Calculated results with some random noise added

Compound  Space group  Case  Functional  Remark  Result
wurtzite ZnO  P63mc  Li on Zn's site next to a vacancy of Zn  approximate HSE06  -  trap level E_t − E_v (2-/-) 1.14 eV
monoclinic HfO2  P21/c  Lu incorporated on the Hf sublattice  approximate HSE06  -  trap level E_t − E_v (-/0) 0.4 eV
GaAs  -  Ga–N defect pair (Ga_As–N_As)  approximate HSE06  at or just beyond a band edge in HSE06  trap level E_t − E_v (+/2+) -0.09 eV
4H-SiC  -  C–F defect pair (C_Si–F_C)  approximate HSE06  -  association energy for (C_Si–F_C)^- formed from C_Si^0 + F_C^- (> 0 is attractive) 1.96 eV